Estimated by a model fitted to DFT

Crystal; Symmetry; Case; Theory; Remark; Result
bixbyite Sc2O3; -; La(i) diffusion, q = +3; ML-r²SCAN; -; migration barrier 2.37 eV
HfO2; Pca21; Al on Hf's site next to Lu on Hf's site; ML-HSE06; -; pair binding energy for neutral defects (positive means attraction) 1.26 eV
α-Al2O3; R-3c; Sn on Al's site next to interstitial H; surrogate HSE06; -; pair binding energy for Fermi energy at the conduction band edge (positive means attraction) 0.3 eV
zinc-blende ZnSe; -; Ga(i) diffusion, q = +1; estimated HSE06; -; migration barrier 0.89 eV
zircon-type ZrSiO4; -; Sn(i) diffusion, q = 0; ML-r²SCAN; -; migration barrier 0.48 eV
fluorite-type CoSi2; -; He(i) diffusion; estimated r²SCAN; -; migration barrier 0.36 eV
diamond-cubic Si; -; diffusion of the As(Si)-V(Si) complex, q = +1; ML-HSE06; -; migration barrier 1.15 eV
monoclinic Ga2O3; -; Fe–Zn defect pair (Fe(i)–Zn(Ga)); ML-HSE06; shallow levels aren't counted; (+2/+1) thermodynamic transition level above the valence band edge 0.34 eV